Estimated by a model fitted to DFT

crystal; space group; system; theory; energy barrier for diffusion (excluding formation) [eV]
BN; P63/mmc; Co migration by the interstitial mechanism, hexagonal, charge +1; ML-estimated r2SCAN; 0.15